Estimated by a model fitted to DFT

estimated hybrid DFT (HSE06) predicts that a Zn-for-Zr substitution adjacent to the Cr interstitial (Zn_{Zr}–Crᵢ) in monoclinic HfZrO₄ (hafnium zirconium oxide) (#7) (an ordered alloy) (remark: shallow levels aren't counted) has a transition level ε(+1/0) measured from the VBM of 2.68 eV. ML-hybrid DFT (HSE06) gives an In-for-Hf substitution adjacent to the Ni interstitial (In_{Hf}–Niᵢ) in monoclinic HfO₂ (#14) (remark: shallow levels aren't counted) a transition level ε(+1/0) measured from the VBM of 2.51 eV. ML-hybrid DFT (HSE06) gives a Ge-for-Al substitution adjacent to a Se-for-O substitution (GeAl–SeO) in theta-Al₂O₃ (#12) (remark: shallow levels aren't counted) a transition level ε(+3/+2) measured from the VBM of 0.3 eV.